Estimated by a model fitted to DFT

formula & space group & system & method & remark & result \\
\hline
theta-Al2O3 & - & defect pair of a N-for-O substitution and a C-for-Al substitution & surrogate hybrid DFT (HSE06) & shallow levels aren't counted & transition level ε(1+/2+) measured from the VBM 1.21 eV \\
monoclinic O2Zr & P21/c & vacancy-assisted diffusion of substitutional Ga on O sites, q = +1 & ML-estimated hybrid DFT (HSE06) & - & migration barrier 2.79 eV \\
4H-CSi & - & defect pair of a Li interstitial and a Bi-for-C substitution & estimated hybrid DFT (HSE06) & - & complex binding energy (energy cost of separating the pair) for (Bi_C–Li_i)^{0} from Bi_C^{1-} + Li_i^{1+} 1.17 eV \\
m-HfO2 & - & defect pair of a N interstitial and an O vacancy defect & ML-hybrid DFT (HSE06) & - & complex binding energy (energy cost of separating the pair) for (v_O–N_i)^{4+} from v_O^{2+} + N_i^{2+} -0.22 eV \\
wurtzite GaN & P63mc & defect pair of a K interstitial and a C-for-Ga substitution & estimated hybrid DFT (HSE06) & shallow levels aren't counted & transition level ε(0/2+) measured from the VBM 2.81 eV \\
c-Si & - & defect pair of a vanadium interstitial and substitutional Pt & ML-estimated hybrid DFT (HSE06) & - & complex binding energy (energy cost of separating the pair) for (Pt_Si–vanadium_i)^{1-} from Pt_Si^{1-} + vanadium_i^{0} 1.54 eV \\
bixbyite In2O3 & - & defect pair of a Ni interstitial and a B-for-In substitution & ML-estimated hybrid DFT (HSE06) & - & complex binding energy (energy cost of separating the pair) for (B_In–Ni_i)^{0} from B_In^{0} + Ni_i^{0} 1 eV \\
ordered Hf0.5Zr0.5O2 & Pc & defect pair of a Zn-for-Hf substitution and a S-for-O substitution, long-range-ordered alloy & ML-predicted hybrid DFT (HSE06) & - & complex binding energy (energy cost of separating the pair) for (S_O–Zn_Hf)^{2+} from S_O^{4+} + Zn_Hf^{2-} 3.66 eV \\
2H-MoS2 & P63/mmc & defect pair of a Se-for-S substitution and a Ca-for-Mo substitution & estimated hybrid DFT (HSE06) & - & complex binding energy (energy cost of separating the pair) for (Ca_Mo–Se_S)^{2-} from Ca_Mo^{2-} + Se_S^{0} -0.05 eV \\
beta-Ga2O3 & C2/m & defect pair of a Ti-for-Ga substitution and an As-for-Ga substitution & surrogate hybrid DFT (HSE06) & - & complex binding energy (energy cost of separating the pair) for EF = Ev + Eg/2 -0.59 eV \\